In32V7MoO40 (space group P2/m, no. 10) by ML-r2SCAN+U => enthalpy of formation -1.67 eV/atom
La3Mn2Zn9 (space group Immm, no. 71) by ML-r2SCAN, quasi-harmonic to first order => mean linear thermal expansion coefficient at room temperature from r2SCAN 17.7 ppm/K
BaCu6Ge2S8 (space group Pbcm, no. 57), K substituting for Ba (KBa) by ML-DFT-HSE06 (remark: further charges may be stable) => trap level E_t − E_v (0/-1) 0.06 eV
InNpO4 (space group C2/m, no. 12), (20-1) slab by ML-r2SCAN+U => ionization energy 6.25 eV